AgBa₅O₆ (#12) by ML-r²SCAN -> predicted bandgap energy 0.55 eV
ZrBa₂S₄ (#11) by ML-r²SCAN+rVV10 -> predicted bandgap energy 2.88 eV